Estimates from a network trained on simulations.

TlSe6O4N4 (space group Pmmn, #59)
functional: ML-r2SCAN
rigidity modulus: 8.1 GPa

amorphous Y0.9Ga0.1O1.5 on monolayer MoTe2
functional: ML-r²SCAN with hybrid band edges
remark: a learned potential made the glass; this method failed a lab check
conduction band discontinuity (insulator relative to the semiconductor): 2.68 eV